Wherever a method is named below, the value is a machine-learned estimate of what it would give, not a calculation or measurement. Some random noise has been added.

This section concerns Bi(0001) deposited over 7.9 atoms/nm² of C on C49-type HfSi2(111) (remark: not checked against measurements), whose relaxed separation work in surrogate r2SCAN is 0.44 J/m2.
Applied to the Cu(001)/B-ended TiB2(0001) (aluminium diboride structure) boundary decorated with 12.6 atoms of Si per square nanometre (remark: not checked against measurements), surrogate r2SCAN gives the relaxed separation energy per unit area as about 2.57 J/m².
At the surrogate r2SCAN+rVV10 level, the relaxed work of separation (impurity left on the energetically preferred surface) for Ce(111) on α-MoB-type MoB(110) with O at 4.0 atoms per nm² where the two meet (remark: this method has passed no lab check, and failed one on pairs that react) is about 2.8 J/m2.
Result for CuAu(101) in contact with WO3(001) (monoclinic tungsten trioxide structure) across an interface containing 1.1e15 N atoms per square centimetre (remark: this method failed a lab check: a work of adhesion's change between two substrates), surrogate r2SCAN+rVV10 level, relaxed work of separation (cost per unit area of detaching the film, with the impurity on the more favourable face): about 0.3 J/m².
We report the surrogate r2SCAN impurity-modified work of separation for N-ended Ta2N(11-21) (ε-Fe2N structure) coated with Ni(111), with F at 0.58 monolayer coverage at the boundary (remark: not checked against measurements) as 0.2 J/m².
With the surrogate r2SCAN functional, the relaxed film-substrate work of separation for Ag(111) on OsB2(210) (ruthenium diboride structure) with a sheet density of 2.5e14 S atoms per cm² where the two meet (remark: not checked against measurements) works out to 1.1 J/m².
Surrogate r2SCAN | Al3Sc(111) bonded to WSi2(001) (molybdenum disilicide structure) with F at a dose of 1.3e15 cm^-2 in between (remark: not checked against measurements) | work of separation | about 0.1 J/m2
With the surrogate r2SCAN functional, the interfacial work of separation (both surfaces relaxed, impurity retained by the one that binds it more strongly) for the Mo(110)/CrB-type NbB(111) interface with 12.6 F atoms per square nanometre (remark: not checked against measurements) works out to 0.9 J/m2.
Surrogate r2SCAN+rVV10 relaxed separation energy per unit area for Sc(0001) bonded to B-ended aluminium diboride-type HfB2(0001) with an amount of H equivalent to 0.57 ML in between (remark: this method has passed no lab check, and failed one on pairs that react): about 7.04 J/m2.
The short answer is that the surrogate r2SCAN+rVV10 work of separation for Pd(111) on MoC(10-10) (tungsten carbide structure) with 7.3e14 N atoms per square centimetre between them (remark: this method has passed no lab check, and failed one on pairs that react) is about 3.0 J/m².
For the interface between Rh(111) and OsO2(101) (rutile structure) containing 1.0e15 atoms/cm² of C (remark: not checked against measurements), the impurity-modified work of separation expected from surrogate r2SCAN is about 1.9 J/m².
Surrogate r2SCAN+rVV10 interfacial work of separation for an interface holding N at an areal density of 8.2 nm^-2 between Cu(001) and ζ-Fe2N-type Mo2C(111) (remark: this method has passed no lab check, and failed one on pairs that react): about 2.3 J/m2.
